Estimates from a network trained on simulations for real and hypothetical materials (not first-principles results).

With ML-r²SCAN+rVV10, we obtain for PbCl₂(001) (Pnma) grown on LaOBr(001) (P4/nmm) a dipole-induced potential shift at the interface of -0.06 eV. With ML-r²SCAN+rVV10, we obtain for Fd-3m MgAl2O4(110) on P63mc InN(10-10) a dipole-induced potential shift at the interface of -0.17 eV.